Estimates, from a fitted model

Each compound, then its ML-estimated thermal conductivity λ [W/(m K)]
Bi2 Cu1 Ti4, 2.6
Cu₃NbS₃.₈₆Se₀.₁₄, 3.6
Cu1 O1 Sb1 Se1, 1.2
Mg0.69Cd0.31Se, 2.7
Fe₁.₅₈Mg₀.₄₂SiO₄, 2.8
Ba1 Bi1 F1 S3 Sr1, 0.78
CaH4SeO6, 1.4
As1 Sb1 Y1, 10
Bi4 N3 Y3, 10
La3Se3.9S0.1, 1.1
F8 Li2 Lu1 Tm1, 3.7
Tm₀.₉₅Yb₀.₀₅N, 7.3
H2 La1 O4 Rh1, 2.8
Ba1 Ga4 Sb2 Se12 Zn2, 0.60
F13 Ga3 H2 K2, 2.0
H2 Ni3 O4, 9
Br5 Cs1 Rb2 Zn1, 0.48
Ru1 Sn3, 6.8
Sc3Ga5O12, 8
Mn3 Mo2 O7 (Ccce), 4.3
Cl3 Cs3 Fe2 I6, 0.58
TlNa9Se5, 1.3
Yb3Y5O12, 5.4
As1 Se4 Tb1, 1.4
B4 O9 Sr3 (R32), 2.8
Al2 Fe1, 9
Cd₀.₈F₂Sr₀.₂, 1.5
H10 I1 Mn3 Sc1, 2.7
La1 O1 P1 Se2, 1.7
Ga2 O5, 5.8
Bi₀.₇₅Pd₀.₂₅, 11
HfNiSb, 11